Q: What does ML-r²SCAN give for LaGa3(BO3)4 [No. 155]?
A: The m_h is 5.0 m_0.

Task: estimate the ML-HSE06+SOC result for the Si0.09375Ge0.90625/Si0.75Ge0.25 interface, strained to GaAs (110) (remark: this method failed a lab check).
Answer: CBM of the second layer relative to the first layer -0.30 eV